Properties predicted by machine learning for possibly hypothetical materials.

ML-r²SCAN+U+rVV10 gives Zn2(SO3)(SO4) (space group Cm) a band gap pressure coefficient of 64 meV/GPa.

ML-r2SCAN gives Cs2MgRuO4 (space group I-4) a spin-orbit-corrected cohesive energy E_coh of 4.28 eV/atom.

ML-r2SCAN predicts that Y2Pt4Bi3 (space group Cmce) has an ε′(633 nm) of -1.3.

ML-r2SCAN gives InCu₆ (space group R3̄) an ε_2 at 5 eV excluding the intraband (Drude) term of 6.09.